Estimates from a network trained on simulations for possibly hypothetical materials (not first-principles results).

With ML-r2SCAN with hybrid band edges, we obtain for the interface between Mg₀.₈Al₀.₂O₁.₁ and GaN (remark: a learned potential made the glass; this method failed a lab check) a conduction band offset (CBO, Mg₀.₈Al₀.₂O₁.₁ relative to GaN) of 1.2 eV.
Calculations on rhombohedral AlCrF₆ (space group R-3, #148) with ML-r2SCAN+U and HSE06 yield an ε_s of 5.0.
With ML-r2SCAN+U, we obtain for the (Gd_Ta + Ta_Gd) defect complex in orthorhombic GdTaO₃ (space group Pnma, #62) (charge: 0) an E_f (close antisite pair) of 3.5 eV.
Calculations on a neutral selenium vacancy (V_Se) in rhombohedral Al₂TeSe (space group R3m, #160) (under selenium-rich conditions) with ML-r2SCAN+rVV10 yield an E_form of 3.8 eV.
Calculations on the β-Ga₀.₅Al₁.₅O₃–β-Al₀.₂₅In₀.₂₅Ga₁.₅O₃ heterointerface, coherently strained to (001)-oriented β-Al₀.₂₅Ga₁.₇₅O₃ with an ML model of a dielectric-dependent hybrid + spin-orbit coupling (remark: this method failed a lab check) yield a valence band step from β-Al₀.₂₅In₀.₂₅Ga₁.₅O₃ to β-Al₁.₅Ga₀.₅O₃ of -0.3 eV.
Calculations on orthorhombic Ba₂CaF₆(112) surface (space group Immm, #71) with ML-r2SCAN yield an E_surf of 0.4 J/m2.
With ML-r2SCAN+U, we obtain for monoclinic V₂O₄F (space group Cm, #8) (T = 300 K) a κ_lat without phonon-isotope scattering of 6 W m⁻¹ K⁻¹.
With ML-r2SCAN, we obtain for glassy Si-La-Zr-B-O (cation ratio Si:La:Zr:B = 49:24:17:10) (remark: a learned potential made the glass) an ε_s of 11.
Calculations on Cr(111) (Im-3m)/TaO₂(100) (P4₂/mnm) with ML-r2SCAN+rVV10 (remark: this method failed a lab check) yield a work of separation of 2.3 J/m2.
With ML-r2SCAN, we obtain for TiSe in contact with β-Ga₂O₃(100) an interfacial energy of -2.5 J/m2.
Calculations on the (Co_Zr + Zr_Co) defect complex in orthorhombic ZrCoAl (space group Pnma, #62) (charge: 0) with ML-r2SCAN yield an E_f (close antisite pair) of 2.7 eV.
With ML-r2SCAN, we obtain for amorphous Ta77B18Y5 (remark: a learned potential made the glass) a gravimetric density of 14.4 g/cm3.
Calculations on a thorium vacancy (V_Th) in orthorhombic ThO₂ (thorium dioxide) (space group Pca2₁, #29) (growth conditions most conducive to defect formation) with ML-r2SCAN with HSE06 band edges (remark: further charges may be stable) yield a formation energy ΔE_f with the Fermi level at the center of the bandgap of 0.8 eV.
Calculations on monoclinic La₃ScBN₅ (space group P2₁/c, #14) with ML-r2SCAN yield a shear modulus of 65 GPa.
With ML-r2SCAN+rVV10 with HSE06 band edges, we obtain for the β-silicon nitride-structured Si₃N₄(0001)–Cu(111) interface an n-type barrier height of 3.8 eV.
Calculations on monolayer PdS2 on Co(0001) with ML-r2SCAN+rVV10 yield an unrelaxed work of separation W_sep of 2.2 J/m2.